{"compound": "a-W0.55B0.29La0.16Ox", "method": "ML-r2SCAN with HSE06's shift", "remark": "a learned potential made the glass; this method failed a lab check", "estimated optical band gap E_g from the Tauc plot [eV]": 4.36}
{"compound": "tetragonal CoHf4Ru3", "space_group": "P4/mmm", "system": "(115) face", "method": "an ML model of the study of adsorption in HSE06 (starting from r2SCAN's structures)", "HSE06 ΔE_ads(Cl) [eV]": -2.51}